Machine-learning estimates, not calculations

We ran ML-DFT-r2SCAN on P migration by the interstitial mechanism in Y2O3 (Ia-3) (bixbyite, charge -1) and found that its migration barrier is 1.34 eV.
When Ca-vacancy-assisted migration of Ca-site Ta in fluorite-type calcium fluoride (1+ charge state) is calculated with ML-predicted DFT-r2SCAN, the migration barrier is 2.94 eV.
When interstitial Ta diffusion in ordered zinc-blende Si$_{0.5}$Ge$_{0.5}$ (3+ charge state) is calculated with ML-estimated DFT-r2SCAN, the migration barrier is 1.82 eV.
We ran ML-predicted DFT-HSE06 on B migration by the vacancy mechanism in Si (Fd-3m) (diamond-cubic, on Si's site, paired with a vacancy of Si, charge -2) and found that its migration barrier is 2.32 eV.
We ran ML-estimated DFT-r2SCAN on Ga-vacancy-assisted migration of Ga-site Si in gallium(III) phosphide (2- charge state) and found that its migration barrier is 2.62 eV.
We ran ML-predicted DFT-r2SCAN on Sr migration by the vacancy mechanism in BAs (F-43m) (zinc-blende, on B's site, paired with a vacancy of B, charge -2) and found that its migration barrier is 3.68 eV.
We ran estimated DFT-HSE06 on interstitial B diffusion in orthorhombic yttrium trifluoride (3+ charge state) and found that its migration barrier is 1.09 eV.
When Ru migration by the interstitial mechanism in ZrO2 (P42/nmc) (tetragonal, charge +2) is calculated with ML-DFT-r2SCAN, the migration barrier is 2.68 eV.
When Zn migration by the vacancy mechanism in Mo (Im-3m) (bcc, on Mo's site, paired with a vacancy of Mo) is calculated with surrogate DFT-r2SCAN, the migration barrier is 1.51 eV.
We ran surrogate DFT-r2SCAN on interstitial Si diffusion in gallium(III) nitride (neutral charge state) and found that its migration barrier is 1.13 eV.
We ran surrogate DFT-r2SCAN on W migration by the interstitial mechanism in SnO (P4/nmm) (tetragonal, charge +1) and found that its migration barrier is 1.09 eV.
We ran ML-DFT-r2SCAN on Si-vacancy-assisted migration of Si-site Zn in 4H-silicon carbide (2- charge state) and found that its migration barrier is 3.74 eV.